Estimates, from a fitted model

Columns: ML-estimated formation enthalpy [eV atom⁻¹]; ML-estimated coefficient of thermal conductivity [W/(m K)]
CuY2SrO5 -3.08, 2.77
TiZnSiPd2Rh2 -0.72, 12.3
BiSr3 -0.67, 0.92
Pnma AlSr3S4Br -2.17, 1.00
OI2 -0.15, 1.43
PdTa2 -0.22, 24.1
GaNd2Rb3P4 -0.95, 1.22
tellurium tetrabromide -0.39, 0.54
ZnSr2As2 -1.05, 1.52
PdY -0.86, 47.6
AuGdNaK2Cl9 -1.80, 0.73
Gd0.8Y1.2O3 -3.88, 5.1
NbV2Sn3 -0.21, 3.69
phosphane 0.02, 5.7
Zn6Rb2O7 -1.74, 3.78
Rb3PrCo3O6 -1.87, 1.72
GdRh3 -0.51, 21.5
iron dihydride 0.00, 21.1
potassium metagermanate -2.08, 2.52
Cr3Rh -0.04, 9.3
MoGa2 -0.17, 14.8
SnCd -0.01, 63
Cr4Sr3O9 -2.72, 3.71
Zn14Ge19 0.00, 17.0
N2Zn11 0.03, 16.1
Sn3Nb3Sb4 -0.31, 6.4
ordered Ge0.75Sn0.25 0.02, 8.3
CdLiCl3 -1.64, 1.11
K11O3 -0.75, 37.2
Ba2P2Se7 -1.07, 0.83
K2CuO2 -1.29, 2.49
Ca2LaI3Cl4 -2.32, 0.72